Surrogate-model predictions

1. tantalum diantimonide (20-1)/titanium disilicide (010) (Cmcm): ML-predicted r²SCAN+rVV10 work of separation 2.11 J/m²
2. film of hafnium(0001) on disilicon dinitride oxide (110) (sinoite structure): ML-predicted r²SCAN+rVV10 (remark: this method failed its lab check) work of separation 2.77 J/m²
3. Pb(001) on HfGeO4(112) (scheelite structure): ML-predicted r²SCAN+rVV10 (remark: this method failed a lab check: a work of adhesion's change between two substrates) work of separation 0.93 J/m²
4. R-3 Mo3Te4(10-11) on P21/c TaON(100): ML-predicted r²SCAN+rVV10 (remark: this method failed a lab check: work of separation) work of separation 0.71 J/m²
5. strontium sulfide (100)/boron phosphate (100): ML-predicted r²SCAN+rVV10 work of separation 0.42 J/m²
6. tantalum dioxide (101)/Hf3Al3C5(0001): ML-predicted r²SCAN+rVV10 work of separation 2.52 J/m²
7. V2GaC(0001)/magnesium oxide (100): ML-predicted r²SCAN+rVV10 (remark: this method failed a lab check: work of separation) work of separation 0.91 J/m²
8. Pm-3m TiRu(110) on P63mc CdBr2(0001) [4H polytype]: ML-predicted r²SCAN+rVV10 (remark: this method failed a lab check: work of separation) work of separation 0.53 J/m²
9. rhodium monotelluride (10-10)/silver indium sulfide (110): ML-predicted r²SCAN+rVV10 (remark: this method failed a lab check: work of separation) work of separation 0.82 J/m²
10. film of AgMg(110) on sodium fluoride (110) (rock salt structure): ML-predicted r²SCAN+rVV10 (remark: this method failed a lab check: a work of adhesion's change between two substrates) work of separation 0.75 J/m²
11. Cmcm TaB(010) on Pnma CoB(001): ML-predicted r²SCAN+rVV10 work of separation 5.59 J/m²
12. neodymium diselenide (100)/strontium titanate (100): ML-predicted r²SCAN+rVV10 work of separation 0.91 J/m²